Estimated by a model fitted to DFT

With ML-r2SCAN, we obtain for interstitial Zn atoms carrying total charge +1 in C (diamond-cubic) an activation energy for migration of 1.67 eV.
With estimated HSE06, we obtain for a nearest-neighbor pair of an extra, interstitial Ti atom and substitutional Si on the O sublattice in anatase (TiO2) (remark: shallow levels aren't counted) a ε(+1/0) measured down from the conduction band edge of 0.17 eV.
With ML-predicted HSE06, we obtain for a Be_i interstitial beside Ca in place of one La atom in rhombohedral LaAlO3 a binding energy (positive if they attract) (between neutral defects) of 4.62 eV.
Calculations on an extra Na atom between lattice sites as a nearest neighbour of Re at a site normally held by Mo in 2H-MoS2 (P63/mmc) with ML-HSE06 yield a complex binding energy for total charge +1 of -0.1 eV.
Calculations on an oxygen interstitial beside a manganese interstitial in monoclinic ZrO2 with ML-estimated HSE06 yield an association energy for Mn_i(+2) + O_i(0) → Mn_i–O_i(+2) of 0.85 eV.
With estimated HSE06, we obtain for the P_N-Ti_Si pair in β-Si3N4 (remark: shallow levels aren't counted) a +1/0 level, VBM-referenced of 1.05 eV.
With ML-predicted HSE06, we obtain for Ga substituting for Ge and P occupying one Ge site side by side in rutile GeO2 (P42/mnm) (remark: shallow levels aren't counted) a CBM-referenced depth of ε(+1/0) of 3.7 eV.
With ML-predicted HSE06, we obtain for a complex of a Ga_Al substitution and W replacing an Al atom in α-Al2O3 an energy gain upon Ga_Al(0) + W_Al(+2) → Ga_Al–W_Al(+2) of -0.03 eV.
With ML-estimated HSE06, we obtain for a hafnium atom occupying an oxygen site paired with a vacant oxygen site in Hf0.5Zr0.5O2 in hafnia's polar orthorhombic form, with Hf and Zr in alternate (001) planes (remark: shallow levels aren't counted) a position of the +8/+6 level above the VBM of 2.13 eV.
Calculations on an extra F atom between lattice sites as a nearest neighbour of a single N interstitial in Cu2O (Pn-3m) with ML-estimated HSE06 yield a binding energy (positive if they attract) (F_i(-1) + N_i(0) → F_i–N_i(-1)) of 0.6 eV.
Calculations on As on N's site next to Li on Al's site in wurtzite AlN (P63mc) with estimated HSE06 yield a fixed-charge binding energy (q = +1) of 3.62 eV.
With estimated HSE06, we obtain for a hydrogen interstitial beside a chromium interstitial in rutile SnO2 (P42/mnm) (remark: shallow levels aren't counted) a transition level above valence band (+2/+1) of 2.03 eV.
With ML-predicted HSE06, we obtain for magnesium substituting for zinc paired with substitutional niobium on the zinc sublattice in wurtzite ZnO (P63mc) a binding energy with pair and constituents neutral of 0.01 eV.
With ML-estimated HSE06, we obtain for the La_In-V_P complex in cubic InP (F-43m) (remark: shallow levels aren't counted) a thermodynamic +3/+1 level above the valence band of 0.17 eV.
With surrogate HSE06, we obtain for a complex of I in place of one Si atom and a C_i interstitial in SiGe, ordered as zinc blende (the real alloy is random) (remark: shallow levels aren't counted) a +1/-1 charge-state transition energy above the VBM of 0.9 eV.
With ML-predicted HSE06, we obtain for interstitial Cu beside Te on the O site in monoclinic HfO2 (remark: shallow levels aren't counted) a +6/+4 ionization level above the VBM of 0.88 eV.
With ML-estimated HSE06, we obtain for zirconium replacing a hafnium atom next to the oxygen vacancy in HfSiO4 (I41/amd) (remark: shallow levels aren't counted) an energy of the -1/-2 transition above the valence band top of 6.27 eV.
Calculations on the first-neighbour pair formed by Ag at a site normally held by Zn and Y on the Ga sublattice in InGaZnO4 (P2/m) (an ordered alloy) with estimated HSE06 (remark: shallow levels aren't counted) yield a transition level above valence band (0/-1) of 0.97 eV.
Calculations on a defect pair of the vanadium interstitial and boron-site hafnium in cubic BN with ML-predicted HSE06 yield an E_bind (energy cost of separating the pair) for Hf_B• + vanadium_i••• -> (Hf_B–vanadium_i)•••• of -1.37 eV.
With ML-predicted HSE06, we obtain for As_O with a neighbouring V_O in the +1 charge state in bixbyite Sc2O3 an activation energy for migration of 2.43 eV.
Calculations on a complex of Re on the Ga sublattice and Zn at a site normally held by Ga at nearest-neighbour separation in beta-Ga2O3 (C2/m) with surrogate HSE06 (remark: shallow levels aren't counted) yield a +2/+1 thermodynamic level (from VBM) of 1.87 eV.
With ML-predicted HSE06 hybrid DFT, we obtain for a defect pair of a zinc vacancy and a vanadium interstitial in cubic zinc telluride a pair binding energy (V_Zn²⁻ + vanadium_i²⁺ -> (V_Zn-vanadium_i)⁰, positive if bound) of 1.85 eV.
With ML-predicted HSE06, we obtain for Nb substituting for Ga next to an interstitial Cl atom in wurtzite GaN (remark: shallow levels aren't counted) a +3/+2 thermodynamic level (from VBM) of 1.3 eV.
With ML-predicted HSE06, we obtain for the first-neighbour pair formed by Ta at a site normally held by Ga and As occupying one Ga site in ZB GaAs (remark: shallow levels aren't counted) a ε(+2/+1) above the valence band maximum of 0.64 eV.
Calculations on vacancy-mediated vanadium diffusion on the Si sublattice in SiC (F-43m) (3C, charge state +2) with surrogate r²SCAN yield a migration barrier of 5.87 eV.
With surrogate HSE06, we obtain for the Ga_Si-P_Si complex in Si-I a binding energy of the pair in charge state 0 of 0.78 eV.
Calculations on the nearest-neighbour pair of a single Al atom replacing Mg and substitutional In on the Mg site in rock-salt MgO with ML-HSE06 yield a binding energy (positive if they attract) (between neutral defects) of 0.43 eV.
With surrogate HSE06, we obtain for the C_N-Sb_Si pair in orthorhombic Si2N2O a binding energy (positive if they attract) (C_N(-1) + Sb_Si(+1) → C_N–Sb_Si(0)) of 1.77 eV.
Calculations on F on O's site next to Sc on La's site in hexagonal La2O3 (P-3m1) with ML-predicted HSE06 (remark: shallow levels aren't counted) yield a E(+1/0) − E_VBM of 4.91 eV.
Calculations on substitutional nitrogen on the germanium sublattice next to a chlorine atom at an interstitial site in germanium with ML-estimated HSE06 yield a binding energy of the 0 complex of 1.91 eV.
With surrogate HSE06, we obtain for Li on Ga's site next to Na on Ga's site in zinc-blende GaSb a binding energy for all-neutral constituents of 0.46 eV.
With ML-predicted HSE06, we obtain for As in interstitial configuration carrying total charge +3 in YF3 (Pnma) (orthorhombic) an activation energy for migration of 1.65 eV.